LaCo3B2 (space group P6/mmm) by ML-r2SCAN meta-GGA -> E_f -0.2 eV per atom
BaFe4Ta2O12 (space group P2_1) by ML-r2SCAN meta-GGA -> electron effective mass m* 15 mₑ
Co6ZnAl5 (space group Cmmm) by ML-r2SCAN meta-GGA -> intraband plasma frequency 4.0 eV
(120) Ba2VReO8 surface (space group I-4) by ML-r2SCAN meta-GGA -> ionization potential (IP) 6.6 eV
GaGeTe3 (space group P-31m), (2-1-11) surface by ML-RPBE -> ΔE_H (RPBE) 0.5 eV
amorphous Ge28P13Se12Te47 by ML-r2SCAN meta-GGA (remark: a learned potential made the glass) -> static dielectric constant ε0 22
Mg8Pt2Ga (space group C2/m), (131) surface by ML-r2SCAN meta-GGA -> surface energy per unit area 0.9 J/m²
amorphous Al0.41Si0.36Sr0.23O1.565 by an ML model of a learned potential -> ρ 3.0 g/cm^3